Learned estimates of DFT results for real and hypothetical materials (not first-principles results):

When Cs2KUSe4 (space group No. 10) is calculated with ML-r2SCAN+rVV10 (remark: without LO-TO splitting), the top optical phonon is 214 cm-1.
When CsCdBr3 (space group No. 221) is calculated with ML-r2SCAN+rVV10 (remark: without LO-TO splitting), the top optical phonon is 163 cm-1.